Estimates, from a fitted model

# ML-estimated energy gap [eV]
Mg<sub>2</sub>Ge<sub>0.9</sub>Si<sub>0.1</sub>Se<sub>4</sub> | 2.12
Rb<sub>2</sub>Bi<sub>0.94</sub>La<sub>0.06</sub>I<sub>5</sub>O<sub>15</sub> | 3.43
GdLa<sub>3</sub>B<sub>4</sub>O<sub>12</sub> | 6.27
Zn3Cd0.9Ca0.1O4 | 2.83
InFeCe<sub>3</sub>Te<sub>7</sub> | 0.64
Li<sub>2</sub>Se<sub>5</sub>Si<sub>2</sub> | 3.10
NiRbC<sub>3</sub>N<sub>3</sub> | 2.97
Na<sub>3</sub>Bi<sub>0.92</sub>Ru<sub>0.08</sub>O<sub>4</sub> | 1.96
Fe<sub>2</sub>Ca<sub>2</sub>LiN<sub>3</sub> | 0.93
Tl<sub>2</sub>Sn<sub>3</sub>Sb<sub>2</sub>S<sub>10</sub> | 1.70
K9ScP4S16 | 2.94
La<sub>0.9</sub>Ce<sub>0.1</sub>CuTeS | 1.07
TbBTe<sub>3</sub> | 0.90
P<sub>0.1</sub>As<sub>0.9</sub>Sb<sub>0.15</sub> | 0.80
WO<sub>2.73</sub>F<sub>0.27</sub> | 3.30
Na20Cs3Te13 | 2.47
In<sub>0.76</sub>Ga<sub>0.24</sub>Sb | 0.25
Tl<sub>2</sub>Si<sub>1.8</sub>Sn<sub>0.2</sub>Se<sub>5</sub> | 1.80
monoclinic Ga<sub>2</sub>Ag<sub>2</sub>SeS<sub>3</sub> [C2] | 2.43
Cs2Ti0.98V0.02F6 | 4.73
MgAl<sub>5</sub>KO<sub>9</sub> | 6.45
Co<sub>3</sub>LaNa<sub>4</sub>O<sub>8</sub> | 1.46
Ag2Te3ZnSnS | 0.94
copper(II) iodide | 1.48
InKO<sub>2</sub> | 3.81
As<sub>3</sub>GaTe<sub>4</sub>Zr | 0.66
Cs2Cd5As3.85Sb0.15 | 0.59
Bi<sub>0.46</sub>Sb<sub>1.54</sub>S<sub>0.49</sub>Se<sub>2.51</sub> | 0.99
KYW<sub>2</sub>O<sub>6</sub> | 0.87
KTl2CdI5 | 2.75
Fe11Si19 | 0.68
SiIr<sub>2</sub>S<sub>5</sub> | 1.83